Estimates, from a fitted model

Columns: ML-estimated formation enthalpy [eV atom⁻¹]; ML-estimated volume per atom [Å³]
Rb2Re2NiS9 -0.66 24.4
Br3 S2 -0.18 30.5
F2 La1 -3.9 16.81
Cl2C4 0.14 17.17
Sn1 V5 -0.12 14.63
Ag1 K1 S1 -0.79 24.4
Ag5 Se7 Tl3 -0.19 24.8
Zr2Ni0.17Fe0.83 -0.22 18.92
R-3m LuISe -1.8 32.6
Ho1 Zr1 -0.08 27.1
Sb2 Sr3 -1.1 36.7
C1 N2 0.44 8.61
Gd3Si2Pt -1.0 22.6
PtWCl8 -0.79 25.4
O18 Rb11 -1.0 20.6
In3 K1 -0.23 31.0
Cu1 I6 K2 Na1 -1.1 39.0
Mn1 Nd6 Se11 -1.9 24.8
Ba2 F1 N1 -2.0 23.2
K6La3TlI3Cl15 -2.2 32.6
Mo2 Nb1 -0.04 16.59
Nb3 O1 -1.1 14.86
C2 In1 0.47 14.55
Cs1 F4 Ho1 -4.0 18.47